Neither calculated nor measured, every value below is a machine-learned model's estimate of what the named method would find. Some random noise has been added.

ML-predicted HSE06 | fluorite CaF2 with an extra Li atom between lattice sites sitting right next to one In atom in place of a host Ca atom | binding energy (cost of moving the two defects far apart, all species neutral) | 1.06 eV
For the nearest-neighbour pair of a single Te vacancy and interstitial Cu in zinc-blende ZnTe, the pair binding strength (energy by which the neutral pair lies below its separate neutral constituents) expected from ML-predicted HSE06 is 1.0 eV.
For the pair binding energy (neutral charge states, negative if unbound) of the Al interstitial and one Hf atom in place of a host Si atom in adjacent positions in the ZrSiO4 (I41/amd) lattice, ML-predicted HSE06 yields about 1.73 eV.
The ML-predicted HSE06 pair binding energy (energy of the isolated neutral defects minus that of the neutral pair) for a single Nb interstitial as a nearest neighbour of S at a site normally held by O in cuprite Cu2O is about -0.2 eV.
This section concerns a pair of adjacent defects in crystalline InGaZnO4, with Ga and Zn ordered in rows comprising Al substituting for Ga and a single S atom replacing O, whose binding energy (neutral pair relative to its separate neutral parts, positive if bound) in ML-predicted HSE06 is 0.47 eV.
